Values estimated by a neural network for possibly hypothetical materials.

Calculations on PtSnP (#187) with ML-DFT-r2SCAN yield a phonon contribution to the Helmholtz free energy (T = 600 K) of -174 meV atom⁻¹.